ML-RPBE predicts that the (001) facet of NbYGe (P4/nmm) has a hydrogen adsorption energy calculated with the RPBE functional of -0.29 eV.

ML-r2SCAN predicts that the (170) facet of Ni4Rh3As8P6 (P2/m) has an adsorption energy E_ads of C at the r2SCAN level of 3.58 eV.

an ML model of the study of adsorption in HSE06 (starting from r²SCAN's structures) predicts that the (102) facet of ordered ZrIn0.75Al0.25 (P4/mmm) has an energy of adsorption of CO from the Heyd–Scuseria–Ernzerhof (HSE06) functional of -2.30 eV.

ML-RPBE gives the (11-23) facet of ZrB8 (R-3m) a nitrogen adsorption energy calculated with the RPBE functional of -0.91 eV.